Compound, Symmetry, Case, Theory, Remark, Result
ordered In0.25Ga0.75N, Cm, Zn incorporated on the Ga sublattice, "an ML model of the study of a defect (r²SCAN, against HSE06's band edges)", further charges may be stable, "defect formation energy E_f (E_F at midgap, most favorable chemical potentials) 1.3 eV"
cubic BSb, -, "Sn incorporated on the Sb sublattice, in the growth regime where the defect forms most readily", ML-r²SCAN with HSE06 band edges, further charges may be stable, defect formation enthalpy with the Fermi energy at midgap 0.7 eV
GaSnNbO6, I-4, "Cl incorporated on the O sublattice, in the growth regime where the defect forms most readily", ML-r²SCAN with HSE06 band edges, further charges may be stable, defect formation enthalpy with the Fermi energy at midgap 1.2 eV
Ba2YAlTe5, P-1, "Te vacancy, in the growth regime where the defect forms most readily", ML-r²SCAN+rVV10 with HSE06 band edges, further charges may be stable, defect formation enthalpy with the Fermi energy at midgap 1.7 eV
CaGdCuS3, Cmcm, "Gd on the Cu site, in the growth regime where the defect forms most readily", ML-r²SCAN with HSE06 band edges, further charges may be stable, defect formation enthalpy with the Fermi energy at midgap 2.9 eV
HgZnS2, Pna21, "S vacancy, in the growth that favours it most", ML-r²SCAN with HSE06 band edges, further charges may be stable, defect formation enthalpy with the Fermi energy at midgap 1.3 eV
Bi3(Se2O5)(SeO3)3F, P21, I incorporated on the Se sublattice, "an ML model of the study of a defect (r²SCAN, against HSE06's band edges, with one trapped carrier's self-interaction removed)", further charges may be stable, "defect formation energy E_f (E_F at midgap, most favorable chemical potentials) 1.2 eV"
ZnAu2F8, P21/c, "H in an interstitial position, in the growth regime where the defect forms most readily", ML-r²SCAN with HSE06 band edges, further charges may be stable, defect formation enthalpy with the Fermi energy at midgap 0.7 eV